O-site N in MoO3 in Pna2_1, #33 was studied in ML-DD-RSH-CAM (remark: further charges may be stable), where its donor level (0/1+) above Ev equals 1.9 eV.
a ScPt(110)/BeTe(100) stack, coincidence cell 2 was studied in ML-r2SCAN+rVV10 (remark: this method failed a lab check), where its ideal work of separation equals 1.5 J/m2.